compound	space group	case	method	remark	result
W₂B deposited on Si (110), with segregated As	-	-	ML-DFT-r2SCAN	-	specific interfacial energy 1.46 J m-2
W₃Bi₈SO₂₀ (103)	P4₁	from the bulk band edges	ML-DFT-r2SCAN	-	E_vac − E_VBM 5.96 eV
RuTiO₄ (010)	Cmmm	-	ML-RPBE	-	CH₃ adsorption energy using the revised PBE functional of Hammer, Hansen and Nørskov 0.46 eV
AlCdHgTe₃ (110)	I4̄2d	-	ML-r2SCAN+rVV10	-	E_vac − E_VBM 5.34 eV
Zn₆MgNaO₇	I4/mmm	-	ML-r2SCAN, quasi-harmonic to first order	-	α_V/3 at room temperature (r2SCAN) 14.2 10⁻⁶/K
ZnLaC	C2/m	-	ML-DFT-r2SCAN	-	intraband plasma frequency 3.54 eV
RhMo₂₃Mn₇ (211)	Fm3̄m	-	ML-DFT-r2SCAN	-	work function Φ 4.14 eV
S solute in Ti at 600 K	-	-	ML-DFT-r2SCAN	-	grain boundary segregation free energy -0.49 eV
Cu₃LaCa	Cmcm	-	ML-DFT-r2SCAN	-	intraband plasma frequency 3.83 eV
Bi₇ScNd₃I₃O₁₆ (101)	P1	from the bulk band edges	ML-DFT-HSE06	4f levels left out	E_vac − E_VBM 5.46 eV
Hf₅Sn₃ deposited on InGaP₂ (110)	-	-	ML-r2SCAN with HSE06 band edges	this method failed a lab check	electron barrier height 0.78 eV
Al₂CdSeS₃	P1	at 300 kelvin	ML-DFT-r2SCAN	-	κ_L (isotopically pure) 6.3 W/(m·K)